* LiHoSn (space group P63mc): ML-DFT (r2SCAN) shear modulus 45.7 GPa
* La6CuSe5 (space group P63/mcm): ML-DFT (r2SCAN) shear modulus 32.1 GPa